However they are worded, all statements below give machine-learned estimates of the named method's results, not calculations or measurements. Some random noise has been added.

The table lists the ML-r2SCAN+rVV10 work of separation after relaxation for Pd(001)/Si3N4(0001) (β-silicon nitride structure) with P at 0.60 monolayer coverage between film and substrate (remark: this method failed its lab check) as about 1.2 J/m².
For Ge (Fd-3m) containing Ru at an interstitial site attached to the SiV complex, ML-HSE06 gives the trap binding energy (last interstitial only, all species neutral, positive if trapped) as 4.30 eV.
Going by ML-r2SCAN, the interfacial work of separation (both surfaces relaxed, impurity retained by the one that binds it more strongly) for an interface holding 1.5e14 atoms/cm² of H between TiN(001) and C49-type TiSi2(111) (remark: not checked against measurements) should be 0.9 J/m².
The value we adopt for the ML-HSE06 pairing energy (isolated neutral defects minus neutral pair, positive if bound) of an interstitial Na atom and the Ga_Ge substitutional defect on neighbouring sites in SiGe, ordered as zinc blende (the real alloy is random) is 1.4 eV.
Within ML-r2SCAN, the segregation energy per atom (most stable interface position minus a position inside the semiconductor) for Zn on the Si sublattice located at the Si(001)/amorphous Y0.8Al0.2O1.5 boundary (remark: an idealized interface; a learned potential made the glass) comes to about -0.3 eV.
If ML-HSE06 is used for interstitial Mo next to the Mo_i defect in Si, the resulting binding energy (separated minus paired, all defects neutral) is about 0.97 eV.
If ML-HSE06 is used for the nearest-neighbour pair of S at a site normally held by Si and Nb substituting for Si in Si (Fd-3m), the resulting binding energy (separated minus paired, all defects neutral) is 2.2 eV.
